Surrogate-model predictions

Pm-3m NbIr3(100) on Fm-3m NaF(100) by ML-r2SCAN+rVV10 (remark: this method failed a lab check: work of separation) -> ideal work of separation 0.69 J/m^2
fcc Cu(100)/hexagonal Re(10$\bar{1}$0) junction by ML-r2SCAN+rVV10 -> ideal work of separation 3.97 J/m^2
cubic ZnSe(110)/tetragonal ZnSnAs$_{2}$(110) junction by ML-r2SCAN+rVV10 -> ideal work of separation 1.23 J/m^2
C2/c ZnSiO3(100) on Pnma GdAlO3(110) by ML-r2SCAN+rVV10 -> ideal work of separation 1.95 J/m^2
I4/mcm V5Si3(100) on Fm-3m GeTe(100) by ML-r2SCAN+rVV10 (remark: this method failed a lab check: work of separation) -> ideal work of separation 3.26 J/m^2
cubic SrPd$_{2}$(110)/cubic PtAl(110) junction by ML-r2SCAN+rVV10 -> ideal work of separation 2.78 J/m^2
orthorhombic PtGe$_{2}$(101)/monoclinic Co$_{2}$Al$_{9}$(001) junction by ML-r2SCAN+rVV10 -> ideal work of separation 2.93 J/m^2
tetragonal BaS$_{3}$(101)/tetragonal CdAs$_{2}$(100) junction by ML-r2SCAN+rVV10 -> ideal work of separation 0.8 J/m^2
Bi(0001) on LaGaO3(100) (orthorhombic perovskite structure) by ML-r2SCAN+rVV10 (remark: this method failed a lab check: a work of adhesion's change between two substrates) -> ideal work of separation 0.45 J/m^2
tetragonal ZrS(001)/monoclinic Al$_{2}$O$_{3}$(100) junction by ML-r2SCAN+rVV10 (remark: this method failed a lab check: work of separation) -> ideal work of separation 0.41 J/m^2
α-Ga(111)/cubic Nb$_{3}$Pt(110) junction by ML-r2SCAN+rVV10 -> ideal work of separation 3.95 J/m^2
cubic CdSe(111)A/corundum-type Mg$_{4}$Nb$_{2}$O$_{9}$(0001) junction by ML-r2SCAN+rVV10 -> ideal work of separation 0.65 J/m^2